Estimated by a model fitted to DFT

Pna21 MgGeN2(010) on Fm-3m HfO2(110) / ML-estimated r2SCAN+rVV10 / work of separation per unit area 1.65 J/m2
film of cubic Cu(111) on hexagonal Al5C3N(0001) / ML-estimated r2SCAN+rVV10 (remark: this method failed a lab check: work of separation) / work of separation per unit area 1.57 J/m2
film of rhombohedral TeO3(01-12) on hexagonal AlN(11-20) / ML-estimated r2SCAN+rVV10 / work of separation per unit area 3.29 J/m2
film of hexagonal Ti(10-11) on hexagonal Ti5Si3(10-10) / ML-estimated r2SCAN+rVV10 / work of separation per unit area 4.16 J/m2
film of trigonal Ti3O(10-10) on rhombohedral Al2O3(01-12) / ML-estimated r2SCAN+rVV10 (remark: this method failed a lab check: work of separation) / work of separation per unit area 2.71 J/m2
I-43d Cu15Si4(100) on Fm-3m KI(100) / ML-estimated r2SCAN+rVV10 (remark: this method failed a lab check: work of separation) / work of separation per unit area 0.52 J/m2
film of tetragonal TaP(001) on hexagonal BaNiO3(11-20) / ML-estimated r2SCAN+rVV10 (remark: this method failed a lab check: work of separation) / work of separation per unit area 5.34 J/m2
film of hexagonal Dy(10-11) on tetragonal W2B(101) / ML-estimated r2SCAN+rVV10 / work of separation per unit area 3.8 J/m2
film of cubic PdGa(111) on trigonal HfTe2(0001) / ML-estimated r2SCAN+rVV10 / work of separation per unit area 1.15 J/m2
film of tetragonal Pt3Ge(112) on orthorhombic CdP2(100) / ML-estimated r2SCAN+rVV10 (remark: this method failed a lab check: work of separation) / work of separation per unit area 1.75 J/m2
film of cubic Cu2O(111) on orthorhombic ScAlN2(100) [wurtzite (11-20)] / ML-estimated r2SCAN+rVV10 / work of separation per unit area 1.83 J/m2
film of hexagonal Co(0001) on cubic V3Ge(111) / ML-estimated r2SCAN+rVV10 / work of separation per unit area 4.26 J/m2